Ni<sub>2</sub>MgF<sub>6</sub> (110) (P4<sub>2</sub>/mnm, no. 136); ML-r²SCAN+U; IP 8.0 eV
Cd<sub>4</sub>Ca<sub>7</sub>As<sub>4</sub>Te<sub>5</sub> (01-15) (P-3m1, no. 164); ML-r²SCAN+rVV10; IP 4.3 eV
VK<sub>3</sub>Se<sub>4</sub> (100) (I-43m, no. 217); ML-r²SCAN+rVV10; IP 5.1 eV
Fr<sub>2</sub>ZrP<sub>2</sub>O<sub>8</sub> (0001) (P-3m1, no. 164); ML-r2SCAN meta-GGA; IP 5.2 eV